Surrogate-model predictions

| Compound | Symmetry | Case | Functional | Result |
|---|---|---|---|---|
| 3C-SiC | - | (Sc_{C} + Be_{Si}) complex | surrogate HSE | complex binding energy for Be_{Si}′ + Sc_{C}× → (Be_{Si}-Sc_{C})′ (positive means attraction) 2.82 eV |
| zinc-blende GaSb | F-43m | Ag on Ga's site next to Li on Ga's site | ML-predicted HSE | complex binding energy for Ag_{Ga}′ + Li_{Ga}′′ → (Ag_{Ga}-Li_{Ga})′′′ (positive means attraction) -0.29 eV |
| MgO | Fm-3m | interstitial C next to interstitial Li | ML-HSE | complex binding energy for C_{i}′ + Li_{i}• → (C_{i}-Li_{i})× (positive means attraction) 0.9 eV |
| wurtzite GaN | P63mc, no. 186 | (Ni_{i} + Si_{N}) complex | ML-predicted HSE | complex binding energy for Si_{N}• + Ni_{i}•• → (Si_{N}-Ni_{i})••• (positive means attraction) 0.15 eV |